Machine-learning estimates, not calculations

crystal; symmetry; system; functional; remark; result
wurtzite aluminium nitride; -; N_{i}–Fe_{Al} center; ML-DFT-HSE06; shallow levels aren't counted; (2+/+) CTL above the VBM 0.51 eV
3C-carborundum; -; Ga_{C}–Be_{C} center; surrogate DFT-HSE06; shallow levels aren't counted; (0/-) CTL above the VBM 1.32 eV
α-aluminum(III) oxide; R-3c; Si_{Al}–As_{Al} center; ML-DFT-HSE06; shallow levels aren't counted; (2+/+) CTL above the VBM 3.4 eV
alpha-quartz silicon(IV) oxide; P3221; Ga_{Si}–Cu_{Si} center; ML-predicted DFT-HSE06; shallow levels aren't counted; (3-/4-) CTL above the VBM 5.78 eV
cubic diamond (carbon); -; Ge_{C}–Bi_{C} center; estimated DFT-HSE06; shallow levels aren't counted; (0/-) CTL above the VBM 3.58 eV
ferroelectric orthorhombic hafnium(IV) oxide; -; Lu_{Hf}–C_{O} center; ML-predicted DFT-HSE06; shallow levels aren't counted; (+/0) CTL above the VBM 3.17 eV
zircon-type ZrSiO4; -; Fe_{i}–Al_{Si} center; surrogate DFT-HSE06; shallow levels aren't counted; (+/0) CTL above the VBM 2.93 eV
monoclinic zirconium(IV) oxide; -; Mn_{Zr}–Ag_{Zr} center; estimated DFT-HSE06; shallow levels aren't counted; (2+/+) CTL above the VBM 0.44 eV